Estimates, from a fitted model

ML-estimated thermal conductivity [W/(m K)]
CrSnTe3 (#148) is 1.22
Sm3Fe5O12 is 4.81
Be6ZnGeSb6 is 7.2
SnPbSe3 is 0.74
KBi2S2I3 is 0.462
RbY0.98Er0.02F4 is 2.26
Ca3InSb3 is 1.32
O0.95Br0.05 is 2.03
Cu0.9Fe0.1O is 3.95
Ho1.98Zn0.02O3 is 7.3
La6FeBi2 is 0.88
BrLuMoO4 is 2.55
Cs3BiSe3 is 0.446
Si3N3.46I0.25O0.22 is 16.2
CaAg2SnS3 is 0.452
BeAl1.98Cr0.02O4 is 28.6